Estimates from a network trained on simulations for possibly hypothetical materials (not calculations).

Compound & Theory & Remark & Energy per unit area required to separate the layers [J/m2] \\
\hline
bilayer Nb2CuS4 & ML-r²SCAN+rVV10 & this method failed a lab check & 0.404 \\
two-layer Hf$_3$Te$_2$ & ML-r²SCAN+rVV10 & this method failed a lab check & 0.459 \\
two-layer Zr$_2$PS$_2$ & ML-r²SCAN+rVV10 & this method failed a lab check & 0.327 \\
two-layer AlSiSe$_3$ & ML-r²SCAN+rVV10 & this method failed a lab check & 0.246 \\